Machine-learning estimates, not calculations

When interstitial antimony diffusion in zinc telluride (+3 charge state) is calculated with estimated r2SCAN, the migration barrier is 1.09 eV.

When interstitial iron diffusion in diamond-cubic carbon (+1 charge state) is calculated with surrogate r2SCAN, the migration barrier is 1.83 eV.

We ran ML-predicted r2SCAN on N migration by the interstitial mechanism in MgO (Fm-3m) (rock-salt, charge +3) and found that its migration barrier is 1.27 eV.

We ran surrogate r2SCAN on interstitial phosphorus diffusion in aluminium arsenide (-1 charge state) and found that its migration barrier is 0.93 eV.

We ran ML-r2SCAN on interstitial tellurium diffusion in garnet Y3Al5O12 (+2 charge state) and found that its migration barrier is 1.17 eV.

We ran estimated r2SCAN on interstitial platinum diffusion in bixbyite scandium(III) oxide (neutral) and found that its migration barrier is 1.5 eV.

We ran surrogate r2SCAN on interstitial aluminum diffusion in rutile germanium oxide (+1 charge state) and found that its migration barrier is 1.82 eV.

When interstitial tin diffusion in bulk 2H-tungsten disulphide (neutral) is calculated with ML-predicted r2SCAN, the migration barrier is 1.1 eV.

When interstitial silicon diffusion in fluorite-type calcium difluoride (+4 charge state) is calculated with surrogate HSE06, the migration barrier is 2.46 eV.

When As migration by the interstitial mechanism in Si (Fd-3m) (diamond-cubic, charge 0) is calculated with ML-predicted r2SCAN, the migration barrier is 0.23 eV.

When migration of the H_Co–V_Co pair in fluorite-type cobalt disilicide is calculated with ML-r2SCAN, the migration barrier is 2.48 eV.

We ran ML-r2SCAN on migration of the Mg_C–V_C pair in rock-salt tantalum monocarbide and found that its migration barrier is 4.18 eV.

When interstitial tantalum diffusion in zinc-blende boron monoarsenide (neutral) is calculated with ML-estimated r2SCAN, the migration barrier is 2.68 eV.

We ran ML-predicted r2SCAN on migration of the Te_O–V_O pair in bixbyite indium sesquioxide (neutral) and found that its migration barrier is 3.04 eV.

When Fe migration by the interstitial mechanism in WSe2 (P63/mmc) (bulk 2H, charge +2) is calculated with ML-r2SCAN, the migration barrier is 0.98 eV.

We ran surrogate r2SCAN on migration of the S_F–V_F pair in orthorhombic yttrium trifluoride (neutral) and found that its migration barrier is 0.93 eV.